Learned estimates of DFT results

ML-r2SCAN+U+rVV10 run on monoclinic TlAgZnBr₄ [P2₁/m] finished: effective mass of a hole (m*h) = 1.68 m_e
ML-r2SCAN+rVV10 run on Sn(100)–PtTe₂ monolayer interface finished: unrelaxed work of separation W_sep = 0.53 J/m2
ML-r²SCAN run on a-Si₀.₆₅Sr₀.₃₅O₁.₂N₀.₃ (remark: a learned potential made the glass) finished: per-atom formation energy = -2.68 eV/atom
ML-r²SCAN run on rhombohedral LiTbS₂ [R-3m] finished: electron effective mass m* = 0.49 m_e
ML-r2SCAN+rVV10 with HSE06 band edges run on trigonal Sb₂Te(0001)/monoclinic As₂Te₃(100) (remark: this method failed a lab check) finished: Schottky barrier height for electrons = 0.15 eV
ML-r2SCAN+rVV10 run on orthorhombic Al₄Sb₂Te₂Se [Cmc2₁] finished: effective mass of a hole (m*h) = 0.69 m_e
ML-r2SCAN+U run on ZnNiF4 [Cmmm] finished: K0 = 121 GPa
ML-r2SCAN with HSE06 band edges run on monoclinic Zn₂SnS₄ [Pm], tin on the zinc site (Sn_Zn), in the growth that favours it most (remark: further charges may be stable) finished: midgap formation energy = 0.49 eV
ML-r²SCAN run on monoclinic Ti₄SnGeN₂ [C2/m] finished: intrinsic resistivity at 300 K = 29.1 μΩ·cm
ML-GGA-PBEsol run on tetragonal Zr₃Al₅ [I4/mmm] finished: intrinsic resistivity at 300 K = 21.6 μΩ·cm
ML-r2SCAN+rVV10 run on VN(110) with an In(101) overlayer (remark: this method failed a lab check) finished: work of separation = 1.87 J/m2
ML-r2SCAN+rVV10 with HSE06 band edges run on HfSiO₄(101) with an Y(0001) overlayer finished: Schottky barrier height for electrons = 2.28 eV
ML-r²SCAN run on tetragonal Ca₃Mg₂As₂S₂ [P-42m] finished: rigidity modulus = 33.6 GPa
ML-r²SCAN run on trigonal Ba₃CoPd [P3m1] finished: rigidity modulus = 5.2 GPa
ML-r2SCAN+rVV10 run on CsNa3YbY18Os3I39 [I-4] finished: electron effective mass m* = 3.9 m_e
ML-r2SCAN+rVV10 run on a-Ge₄₈Sb₂₇Se₂₅ (remark: a learned potential made the glass) finished: mass density ρm = 5.34 g cm⁻³
ML-r2SCAN+rVV10 run on triclinic TlAg₃Hg₂Bi₂Sb₄Se₁₂ [P-1] finished: effective mass of a hole (m*h) = 0.85 m_e
ML-r²SCAN run on ZrZn on top of SiGe(110) finished: interfacial energy γ = -0.06 J/m2
ML-r²SCAN run on BiAgRuS4 [P21] finished: ion-clamped dielectric constant (r²SCAN) = 14.0
ML-r²SCAN run on tetragonal Y₃LuAl₆Si₂ [P4/mmm], (001) face finished: WF = 3.13 eV
ML-r²SCAN run on monoclinic KLaP₄O₁₂ [P2₁] (remark: without LO-TO splitting) finished: maximum zone-center phonon frequency (no LO-TO splitting) = 1311 cm^-1
ML-r²SCAN run on tetragonal Y₃CoRuCu₄Si₆ [I4mm] finished: predicted band gap Eg = 0.00 eV
ML-DD-RSH-CAM run on triclinic YPSe₃S [P-1], selenium-site vacancy (V_Se) (remark: further charges may be stable) finished: (+1/0) charge transition level above the VBM = 0.89 eV
ML-r²SCAN run on largely disordered ReTl/a-SiO₂ interface (remark: a learned potential made the glass; this method failed a lab check) finished: effective work function of the metal on the dielectric = 3.78 eV
ML-r2SCAN+U run on cubic Zn₃Mn₄Si₃O₁₂S [P-43n], at 300 K finished: lattice thermal conductivity without isotope scattering = 8.3 W/m-K
ML-r²SCAN run on hexagonal Li₅Pt₁₀Ga₁₆ [P6₃/m], (0001) face finished: surface formation energy = 0.99 J/m2
ML-r2SCAN+U run on Co(SCl4)F [P-1] (remark: without LO-TO splitting) finished: maximum zone-center phonon frequency (no LO-TO splitting) = 564 cm^-1
ML-r2SCAN and r2SCAN+rVV10 run on Mg4TeSe3 [Pmm2] finished: ε∞ = 4.53
ML-HSE06 + spin-orbit coupling run on interface of CdₓZn₁₋ₓO (x = 0.0625) with In₀.₁₈₇₅Al₀.₄₃₇₅Ga₀.₃₇₅N on ZnO(0001) (remark: this method failed a lab check) finished: CBO (second layer − the first layer) = 0.47 eV
ML-r2SCAN+rVV10 run on tetragonal AgAlSnSe₄ [I-4], neutral selenium-site vacancy (V_Se), Se-rich finished: E_f = 1.91 eV
ML-r²SCAN run on cubic Ba₅Au₂N₂ [P-43n] finished: rigidity modulus = 12.3 GPa
ML-DD-RSH-CAM run on rhombohedral Al₂O₃ [R-3c], hafnium atom occupying an aluminum lattice site (Hf_Al) (remark: further charges may be stable) finished: (0/−1) charge transition level above the VBM = 8.78 eV